According to ML-DFT-PBEsol, K15Cd6At3O22 [C2/m] has an E_f of -1.1 eV atom⁻¹.

At the ML-DFT-r2SCAN level, Zn5Ir3 [No. 65] shows an estimated VBM–CBM gap of 0.0 eV.

At the ML-r²SCAN+rVV10 level, the AuMnKS2 (241) surface [No. 67] (from the bulk band edges) shows a VBM depth below vacuum of 4.6 eV.

According to ML-DFT-r2SCAN, the (0001) surface of CaZr2N3 [P-3m1] has a γ_surf of 1.8 J m⁻².

At the ML-r²SCAN+rVV10 with HSE06 band edges level, orthorhombic Cu3Sn(100)/orthorhombic thallium fluoride (100) (remark: this method failed a lab check) shows an electron injection barrier of 1.4 eV.

According to ML-r²SCAN+rVV10 with HSE06 band edges, cubic scandium monosulfide (100)/ZnTe2(100) (Pa-3) (remark: this method failed a lab check) has an electron injection barrier of 0.3 eV.

According to ML-DFT-r2SCAN, crystalline Cr3Hf/amorphous zirconia, with 4.5 interfacial O atoms per nm² (remark: a learned potential made the glass) has a work of adhesion Wad for rigid separation of 3.8 J m⁻².

At the ML-G0W0 with spin-orbit coupling level, VTaCaSrO7 [No. 74] shows an estimated VBM–CBM gap of 3.0 eV.

At the ML-DFT-r2SCAN level, Li in Pd at 900 K shows a free energy of solute segregation to grain boundaries of 0.0 eV.

According to ML-r²SCAN+rVV10, rhombohedral IGZO(11-20)/orthorhombic nickel ferrite (100) [spinel (110)] (remark: this method failed a lab check) has a work of separation of 1.9 J m⁻².

According to ML-r²SCAN+rVV10, amorphous Zr0.44Y0.4Al0.16O1.15N0.38 (remark: a learned potential made the glass) has an E_form of -3.1 eV atom⁻¹.

According to ML-r²SCAN, quasi-harmonic to first order, MnZrSi [No. 189] has a mean linear thermal expansion coefficient at room temperature from r2SCAN of 9 10⁻⁶/K.